Predictions of a model fitted to DFT for real and hypothetical materials (not first-principles results).

With ML-r²SCAN+rVV10, we obtain for C34H35Al3O2 (space group P1, triclinic) a splitting of the top two valence bands of 0.12 eV.
Calculations on CsLiHf4Sc3N9 (space group R3, rhombohedral) with ML-DFT-HSE06 yield a normal-incidence reflectance below the band gap of 0.20.
Calculations on Ba3SrLi3AgF12 (space group P-1) with ML-DFT-r2SCAN yield a r2SCAN Eg w/o SOC of 4.1 eV.
Calculations on Bi3AsO7 (space group P-1, triclinic) with ML-DFT-HSE06 yield a normal-incidence reflectance below the band gap of 0.15.
With ML-DFT-r2SCAN, we obtain for WCrCo6 (space group P-6m2) a resistivity–mean free path product along the best axis of 13 ×10⁻¹⁶ Ω m².
Calculations on Y5Zr6Ir5PdRh5 (space group P21/m) with ML-DFT-r2SCAN yield a ρ_calc of 10 g/cm3.
With ML-r²SCAN+rVV10, we obtain for tungsten bismuth oxide (WBiO5) (space group I-4m2, tetragonal) a net spin moment of 0.00 μB per atom.
With ML-r²SCAN+U, we obtain for CuMnTeO5F (space group Pna21, orthorhombic) a vibrational free energy F_vib at T = 298 K of 39 meV atom⁻¹.